# Values estimated by a neural network for materials that may not exist (not first-principles results)

We ran ML-r2SCAN+rVV10 on the (10-12) surface of PtIn2Se4 (P-3m1) and found that its surface energy is 0.47 J m-2.
When Cu-site Nb in stannite CdCu2GeS4 is calculated with an ML model of the study of a defect (r2SCAN, against HSE06's band edges) (remark: further charges may be stable), the defect formation energy at mid-gap under the most favorable growth conditions is 3.32 eV.
When Si vacancy in Sr2ZnSiS5 (P21/c) is calculated with ML-HSE (remark: further charges may be stable), the acceptor ionization energy (−/0) is 2.03 eV.
We ran an ML model of a learned potential on amorphous tantalum silicon yttrium oxynitride (Si/(Ta+Si+Y) = 0.45, Y/(Ta+Si+Y) = 0.05, N/(N+O) = 0.06) and found that its density ρ is 4.88 g/cm³.
When tetragonal sodium mercury oxide (NaHgO) (I4/mmm) is calculated with ML-r²SCAN, the heat of formation is -0.91 eV per atom.
When Pd solute in Al at 500 K is calculated with ML-r²SCAN, the grain boundary segregation free energy is -0.38 eV.
We ran ML-r2SCAN, quasi-harmonic to first order on tetragonal niobium gallium silver carbide (Nb20Ga7AgC12) (I4/mmm) and found that its mean linear thermal expansion coefficient at 300 K from r2SCAN is 6.5 ppm/K.
When InSb (110) (F-43m)/Nb2O5 (001) (C2/c) is calculated with ML-r2SCAN+rVV10 (remark: this method failed a lab check), the W_sep is 0.34 J m-2.